InSe homobilayer by ML-r2SCAN+rVV10 (remark: this method failed a lab check) → separation work 0.240 J/m²
bilayer ZrTe2 by ML-r2SCAN+rVV10 (remark: this method failed a lab check) → separation work 0.323 J/m²
MgB2Se6 homobilayer by ML-r2SCAN+rVV10 (remark: this method failed a lab check) → separation work 0.264 J/m²
BL Ga2I5 (SG #15) by ML-r2SCAN+rVV10 (remark: this method failed a lab check) → separation work 0.182 J/m²
TaCo2Te2 homobilayer by ML-r2SCAN+rVV10 (remark: this method failed a lab check) → separation work 0.378 J/m²
CdC4H2O4(H2O)2 homobilayer by ML-r2SCAN+rVV10 (remark: this method failed a lab check) → separation work 0.580 J/m²
CdBr(OH) homobilayer by ML-r2SCAN+rVV10 (remark: this method failed a lab check) → separation work 0.279 J/m²
NiSeO3 homobilayer by ML-r2SCAN+rVV10 (remark: this method failed a lab check) → separation work 0.344 J/m²